Estimates, from a fitted model

# ML-estimated band gap [eV]
Cs$_3$NaSn$_3$Se$_8$ = 2.13
CsY$_2$Ag$_3$Te$_5$ = 1.31
GaN$_{0.1}$As$_{0.9}$ = 1.13
Ba$_{0.7}$Sr$_{0.3}$Te$_2$ (I4/mcm, no. 140) = 1.24
KAlGe0.15Si2.85O8 = 7.40
ReTeSe = 0.80
MgGeP$_{0.6}$As$_{1.4}$ = 1.73
CrY$_{0.1}$Bi$_{0.9}$O$_3$ = 1.74
Eu$_{0.9}$Zn$_{0.1}$Lu$_2$Se$_4$ = 1.83
Lu$_2$AlF$_9$ = 10.52
LaMg$_3$P$_3$ = 1.12
K$_{1.88}$Cs$_{0.12}$TeBr$_4$I$_2$ = 1.71
Ge$_3$Bi$_{2.7}$Gd$_{0.3}$O$_{10.5}$ = 3.80
NaP3H2O9 = 7.61
Dy$_2$Se$_{0.3}$S$_{2.7}$ = 2.56
Na$_3$AuSe$_2$ = 2.35
Co3B2N5 = 1.38
In$_{0.21}$Tb$_{0.63}$Te = 0.78
Li$_{0.97}$AlCu$_{0.03}$Te$_2$ = 2.87
Lu$_3$RuO$_7$ = 1.26
KEuSiSe$_4$ = 1.45
Li$_{0.5}$Ag$_{0.5}$Br (Fm$\bar{3}$m, no. 225) = 3.57
Cs2CdTe2 = 2.97
SrCu$_3$Br$_8$ = 1.95